Rough figures, taken from calculations and perturbed at random.

For a system consisting of B for Si in plane 2 (site 2, with 4 Si as neighbours) at a contact of amorphous Ti0.50Si0.50 on Si, sample 10, the approximate HSE06+SOC (Ansatz) segregation energy E_seg from the bulk is about -0.74 eV.
When Y on the Zr site adjacent to Y on the Hf site (YZr–YHf) in ordered Hf0.5Zr0.5O2 (Pc, ordered alloy) is treated with approximate HSE06, the (0/2−) CTL below the CBM is about 4.24 eV.
The approximate HSE06 result for the binding energy E_b for Fermi level at the conduction band minimum (positive if bound) of Al on Ga's site next to interstitial Ga in β-Ga2O3 (C2/m) is about -0.29 eV.
Applied to orthorhombic Sc2S3(001) covered by tetragonal SrO2(001), approximate r²SCAN+rVV10 with HSE06 band edges gives the conduction-band edge of SrO2 above that of Sc2S3 as 0.72 eV.
For La on Zr's site next to interstitial H in HfZrO4 (Pc, an ordered alloy), approximate HSE06 gives the binding energy E_b for neutral pair from neutral constituents (positive if bound) as 4.97 eV.
The migration barrier in all three dimensions obtained with approximate r²SCAN for O interstitial migration in Ge (neutral charge state) (remark: At the highest saddle the closed shell isn't the lowest electronic state) is about 2.1 eV.
When a missing P atom adjacent to N on the P site (VP–NP) in GaP (remark: N_P–v_P can rearrange into a lower defect) is treated with approximate HSE06, the (3+/+) CTL below the CBM is 2.0 eV.
